Machine-learning estimates

- ZnRh2Sc6 (Immm): ML-r²SCAN interband contribution to ε2 at 2 eV 19